crystal  functional  remark  result
junction between Ge and GaP0.1875As0.8125 (substrate: GaAs(001))  ML-HSE06 + spin-orbit coupling  this method failed a lab check  ΔEv (Ge relative to GaAs0.8125P0.1875) 0.6 eV
In0.3125Ga0.6875As0.375P0.625/Al0.8125Ga0.1875As0.3125P0.6875 on GaAs(001)  ML-HSE06 + spin-orbit coupling  this method failed a lab check  ΔEv (In0.3125Ga0.6875As0.375P0.625 relative to Al0.8125Ga0.1875As0.3125P0.6875) 0.4 eV